| crystal | space group | theory | result |
|---|---|---|---|
| magnesium yttrium niobium nitride (Mg3YNb3N8) | R-3m, no. 166 | ML-r²SCAN | predicted least direct gap slope with log volume 1.3 eV |
| FrBe13 intermetallic | Fm-3c, no. 226 | ML-r²SCAN | interband ε2 (1.5 eV) 19 |
| BaIrVIn2 | Pmc21 | ML-r²SCAN | cohesive energy with spin-orbit coupling 3.9 eV/atom |
| MnSi | P213 | ML-r²SCAN | largest spin moment within a sphere 2.3 μB |
| actinium scandium nickel oxide (Ac3ScNi4O10) | P4/mmm, no. 123 | ML-HSE | reflectance below the gap 0.14 |
| Ra3Sr3Zr2S5O5 | P2_1/c, no. 14 | ML-r²SCAN | isochoric specific heat at 298 K 0.30 J/(g K) |
| iron niobium sulfide (FeNb4S4) | Pbam, no. 55 | ML-r2SCAN+rVV10 | largest atomic moment 2.0 μB |
| Zr6TeS17 | P1, no. 1 | ML-r²SCAN | hole Frohlich coupling 1.4 |